Estimated by a model fitted to DFT

compound & method & W$_{sep}$ [J/m2] \\
\hline
film of tetragonal InGaP$_2$(100) [zincblende (110)] on orthorhombic barium chloride (100) & ML-estimated r²SCAN+rVV10 & 0.41 \\
P63/mmc Ti2InN(10-10) on Fm-3m LaSb(100) & ML-estimated r²SCAN+rVV10 & 1.08 \\